Properties predicted by machine learning for materials that may not exist (not first-principles results)

amorphous Ti0.76Si0.14Sr0.1O1.9 / an ML model of a learned potential / density 4.1 g/cm³